NbC(100)/monolayer α-In2Se3 (octahedral In down) contact / ML-r2SCAN+rVV10 with HSE06 band edges (remark: this method failed a lab check) / electron injection barrier: -0.5 eV